La2Fe7CuPt2Au14 (Pmm2) / ML-r²SCAN / Re εr at 633 nm wavelength -5.0